Estimated by a model fitted to DFT

According to surrogate r²SCAN+rVV10, the Mg(0001)/orthorhombic perovskite-type LaInO₃(001) interface (remark: this method failed a lab check: a work of adhesion's change between two substrates) has a separation work of 2.17 J m⁻².
At the surrogate r²SCAN+rVV10 level, P-3m1 ZrTe2(0001) on Cmcm AgCuS(001) (remark: this method failed a lab check: work of separation) shows an ideal work of separation (W_sep) of 0.52 J m⁻².
At the surrogate r²SCAN+rVV10 level, NbP(001) grown on SrS(100) (remark: this method failed a lab check: work of separation) shows an ideal work of separation (W_sep) of 1.26 J m⁻².
At the surrogate r²SCAN+rVV10 level, CoAl(110) grown on Mg₂GeO₄(110) (remark: this method failed a lab check: work of separation) shows an ideal work of separation (W_sep) of 2.04 J m⁻².
At the surrogate r²SCAN+rVV10 level, La₄O₄Se₃(100) grown on LaAsTe(001) shows an ideal work of separation (W_sep) of 0.72 J m⁻².
At the surrogate r²SCAN+rVV10 level, FeCo(110) grown on FeAs₂(010) (remark: this method failed a lab check: work of separation) shows an ideal work of separation (W_sep) of 2.59 J m⁻².
At the surrogate r²SCAN+rVV10 level, LuMg(111) grown on BaF₂(111) (remark: this method failed a lab check: work of separation) shows an ideal work of separation (W_sep) of 1.11 J m⁻².
According to surrogate r²SCAN+rVV10, Tb(0001) grown on Zr₃O(0001) has an ideal work of separation (W_sep) of 2.77 J m⁻².